Approximate values from a learned model

compound & symmetry & case & theory & remark & result \\
\hline
Y$_{2}$N & P$\bar{3}$m1, No. 164 & - & ML-HSE06 hybrid DFT & - & predicted bandgap energy 0.00 eV \\
CaBi2O4 & C2/c & (112) surface, from the bulk band edges & ML-r2SCAN meta-GGA & - & ionisation energy 5.40 eV \\
Tl(10$\bar{1}$0) contact to 1L-GaS & - & - & ML-r2SCAN+rVV10 with HSE06 band edges & this method failed a lab check & n-type Schottky barrier height 0.36 eV \\
P12O25 & P21/m & - & ML-r2SCAN+rVV10 & - & shear modulus G 30.6 GPa \\